# Surrogate-model predictions for known or invented materials (not first-principles results)

ML-r2SCAN meta-GGA run on tetragonal CoAu2F8 in P4/mcc, #124 finished: hole effective mass = 10.7 m₀
ML-r2SCAN meta-GGA run on orthorhombic CaAgSb in Pnma, #62 finished: hole effective mass = 0.208 m₀
ML-r2SCAN meta-GGA run on NdYSc2O6 in Pm finished: hole effective mass = 2.08 m₀
ML-r2SCAN+rVV10 run on monoclinic RbPrSiSe4 in P2_1, #4 finished: hole effective mass = 0.97 m₀
ML-r2SCAN+rVV10 run on Rb3ZrBr6F4 in P21/c finished: hole effective mass = 5.1 m₀
ML-r2SCAN meta-GGA run on monoclinic Zn6Te2Se2SO in C2, #5 finished: hole effective mass = 0.60 m₀
ML-r2SCAN meta-GGA run on Zn2Fe3Si13As16 in P2 finished: hole effective mass = 2.63 m₀
ML-r2SCAN meta-GGA run on ZnInLaO4 in Cm finished: hole effective mass = 1.68 m₀